Ba1 Eu2 O5 Zn1 (space group Pnma, orthorhombic) / ML-r2SCANh / static εr 21.5
TaIr on Ge(110) / ML-r2SCAN with HSE06 band edges (remark: this method failed a lab check) / n-type Schottky barrier height 0.53 eV
orthorhombic MoO3(100) with a cubic ZrN(100) overlayer / ML-r2SCAN+rVV10 (remark: this method failed a lab check) / work of separation 2.44 J/m2
niobium metal (Nb) (space group Im-3m, cubic), dilute limit of La doping / ML-r²SCAN / E_sol relative to the pure solute element 2.02 eV
Be1 Mg3 Te4(110) (space group Pmn2_1, orthorhombic) / ML-r2SCAN+rVV10 / ionisation energy 6.03 eV
Y(0001)–Al2O3(100) (β-gallia structure) interface / ML-r2SCAN+rVV10 with HSE06 band edges / n-type Schottky barrier height 1.43 eV
Fe2IrB2 (space group P4/mbm) / ML-r²SCAN / formation enthalpy -0.19 eV/atom
C2 Nb2 S2 Si1 Ti1 (space group R-3m, rhombohedral) / ML-r²SCAN / formation enthalpy -0.90 eV/atom